crystal & symmetry & functional & isotropic average of the lattice thermal conductivity tensor at room temperature without isotopic disorder (phonon Boltzmann equation, r2SCAN meta-GGA) [W m-1 K-1] \\
\hline
monoclinic IrAs$_2$ (iridium diarsenide) & P2/c & ML-r²SCAN & 30.1 \\